Formula & Space group & Case & Theory & Remark & Result \\
\hline
C (111) [Fd-3m]/MnTiO3 (0001) [R-3] heterointerface & - & - & ML-r2SCAN+rVV10 with HSE06 band edges & - & valence offset (film less substrate) -0.85 eV \\
trigonal CsTh2As2P & P-3m1 & - & ML-r2SCAN & - & bulk modulus 52 GPa \\
rhombohedral YBi2ScO6 & R3 & - & ML-r2SCAN & - & electronic permittivity 5.17 \\
a-SiO2/(B,In)Ox/a-HfO2 (interlayer with B:In = 50:50 and 3.6×10¹⁴ cations cm⁻²) & - & - & ML-r2SCAN & a learned potential made the glass; this method failed a lab check; the HfO2 is largely crystalline & threshold shift -0.122 V \\
rhombohedral CaSi(BO3)2 & R-3 & Cl incorporated on the O sublattice (Cl_O) & ML-HSE06 & further charges may be stable & transition level above valence band (+1/0) 5.86 eV \\
cubic U3Cu3Sn4 & I-43d & one tin and one uranium atom with their lattice sites swapped, charge: 0 & ML-r2SCAN & - & energy to exchange two nearby atoms 2.55 eV \\
monoclinic Mg2As2O7 (magnesium pyroarsenate) & C2/c & - & ML-r2SCAN & - & electronic permittivity 2.92 \\
orthorhombic CoNi3Ge4 & Pca21 & - & ML-PBEsol & - & bulk modulus 160 GPa \\
HfSi (110) [Pnma] on BeS (110) [F-43m], lattice match 2 & - & - & ML-r2SCAN+rVV10 with HSE06 band edges & this method failed a lab check & electron barrier 1.50 eV \\
triclinic Sb2P4S13 & P-1 & - & ML-r2SCAN+rVV10 and HSE06 & - & static dielectric constant 11.8 \\
triclinic Cs9Al2Ni3Br15F9 & P-1 & - & ML-r2SCAN+U+rVV10 & - & electron effective mass 12.6 m_e \\
Ge–a-Ho0.8Ta0.2O1.7 interface & - & - & ML-r2SCAN with hybrid band edges & a learned potential made the glass; this method failed a lab check; 4f levels left out & electron barrier 2.60 eV \\
Mg3ZnO4 & Pmmm & at 300 K & ML-r2SCAN & - & isotopically pure lattice thermal conductivity 19.8 W/(m K) \\
amorphous Ga22S17Sb7Se54 & - & - & ML-r2SCAN+D3 & a learned potential made the glass & estimated gap without tail states 1.48 eV \\
tetragonal Hf2Ni2InBi & I-42d & - & ML-r2SCAN & - & electronic permittivity 21.2 \\
amorphous Mo54Ti37Zr9 & - & - & ML-r2SCAN & a learned potential made the glass & density 7.62 g/cm³ \\